Cl2Fr2I2Mg [I4/mmm]
functional: ML-r2SCAN+rVV10 shifted to the HSE06 gap
refractive index at 589 nm (across c): 1.85

Ca3Sr2Zn [Cmmm]
functional: ML-r2SCAN
hydrostatic bulk modulus: 17 GPa

Ni2PdPt6RhZn2 [P-6m2]
functional: ML-r2SCAN
spin polarisation of current: 24 %

AsBi2O2 [C2/m], neutral As vacancy (V_{As}), in the arsenic-rich limit
functional: ML-r2SCAN+rVV10
change of net moment: 0.90 μB